crystal	symmetry	case	theory	result
TiWRh₆	P4/mmm	(001) face	ML-r2SCAN meta-GGA	*HCOO adsorption energy ΔE from r2SCAN -2.48 eV
Sn₂Te₃	R3̄m	(011̄5) face	ML-RPBE	RPBE adsorption energy of CO -0.02 eV